Estimated by a model fitted to DFT

When a Cu6Sn5(110) [C2/c]/LiI(100) [Fm-3m] stack is calculated with ML-r²SCAN+rVV10 (remark: this method failed a lab check: work of separation), the work per unit area to separate the interface into two free surfaces is 0.41 J m-2.
We ran ML-r²SCAN+rVV10 on a film of NiAl(110) on ZrO2(210) (polar orthorhombic hafnia structure) (remark: this method failed a lab check: a work of adhesion's change between two substrates) and found that its reversible work per unit area to separate the interface into two free surfaces is 1.09 J m-2.
When a ZrTe(11-20) [P-6m2]/Sc5Ge3(0001) [P63/mcm] stack is calculated with ML-r²SCAN+rVV10, the work per unit area to separate the interface into two free surfaces is 1.98 J m-2.
When a RbI(100) [Fm-3m]/ZrO2(100) [Pca21] stack is calculated with ML-r²SCAN+rVV10, the work per unit area to separate the interface into two free surfaces is 0.45 J m-2.